Values estimated by a neural network.

1. Al$_{6}$Ag$_{12}$Mg (space group R-3): ML-r2SCAN mean sound speed 2.27 km/s
2. Au$_{3}$Zn$_{2}$Ba$_{10}$NO$_{2}$ (space group R-3m): ML-r2SCAN+rVV10 mean sound speed 1.61 km/s
3. K2ZnGeSe2S2 (space group C2): ML-r2SCAN mean sound speed 2.19 km/s
4. Be4Hg2Te3S3 (space group Pc): ML-r2SCAN+rVV10 mean sound speed 2.62 km/s
5. Sc$_{2}$Si$_{2}$Cr (space group Immm): ML-r2SCAN mean sound speed 4.91 km/s
6. Zr3TiC4 (space group Pm-3m): ML-r2SCAN mean sound speed 5.84 km/s
7. SrBa$_{2}$GeO (space group Imma): ML-r2SCAN+rVV10 mean sound speed 2.65 km/s
8. Al3V4 (space group C2/m): ML-r2SCAN mean sound speed 4.56 km/s
9. PdRh$_{2}$Mg$_{8}$ (space group C2/m): ML-r2SCAN mean sound speed 2.80 km/s
10. AgV$_{3}$C (space group Pm-3m): ML-r2SCAN mean sound speed 4.45 km/s
11. Fe$_{3}$Co$_{2}$Ca$_{2}$B$_{4}$ (space group Fmmm): ML-r2SCAN mean sound speed 4.65 km/s
12. Ti2CrPd (space group P4/mmm): ML-r2SCAN mean sound speed 3.22 km/s